Surrogate-model predictions

V3Sn(100) (Pm-3n) on ErMg(100) (Pm-3m) by surrogate r2SCAN+rVV10 → work of separation W_sep 2.85 J m-2
film of Be(0001) on Mo-terminated SrMoO3(001) by surrogate r2SCAN+rVV10 (remark: this method has passed no lab check, and failed one on pairs that react) → work of separation W_sep 1.91 J m-2
Fdd2 Y3Ge5(010) on I4/mmm SrGa4(101) by surrogate r2SCAN+rVV10 → work of separation W_sep 1.48 J m-2
HoRh(100) (Pm-3m) on CdTe(100) (F-43m) by surrogate r2SCAN+rVV10 (remark: this method failed a lab check: work of separation) → work of separation W_sep 2.29 J m-2
HfH2(112) (I4/mmm) on ZrTe2(0001) (P-3m1) by surrogate r2SCAN+rVV10 → work of separation W_sep 1.09 J m-2
K(100) (Im-3m) on Ba3SiO5(001) (I4/mcm) by surrogate r2SCAN+rVV10 (remark: this method failed a lab check: work of separation) → work of separation W_sep 0.82 J m-2
MgTe(10-10) (P63mc) on RbCaF3(100) (Pm-3m) by surrogate r2SCAN+rVV10 → work of separation W_sep 0.68 J m-2
P4/nmm BaHfN2(001) on I-42d CuGaTe2(110) by surrogate r2SCAN+rVV10 → work of separation W_sep 0.56 J m-2